ML-r2SCAN+rVV10 with HSE06 band edges predicts that the Ca-terminated CaSnO₃ (010)–TiAl (101) interface has an n-type SBH of -0.05 eV. ML-r2SCAN+rVV10 with HSE06 band edges gives Os(0001) on ZnO(10−10) (wurtzite structure) an n-type SBH of 0.28 eV. ML-r2SCAN+rVV10 with HSE06 band edges gives the Ca-terminated CaZrO₃ (010)–Rh (111) interface an n-type SBH of 2.37 eV. ML-r2SCAN+rVV10 with HSE06 band edges gives the ZnO (11−20)–Pt₃Sn (111) interface an n-type SBH of 0.44 eV. ML-r2SCAN+rVV10 with HSE06 band edges predicts that the MgCO₃ (10−14)–Co (0001) interface has an n-type SBH of 2.74 eV. ML-r2SCAN+rVV10 with HSE06 band edges gives the Li₃PO₄ (110)–Bi (0001) interface an n-type SBH of 5.10 eV. ML-r2SCAN+rVV10 with HSE06 band edges predicts that the MgTiO₃ (10−14)–Ir (111) interface has an n-type SBH of 1.64 eV. ML-r2SCAN+rVV10 with HSE06 band edges gives Y(0001) on KTaO3(110) (cubic perovskite structure) an n-type SBH of -0.42 eV.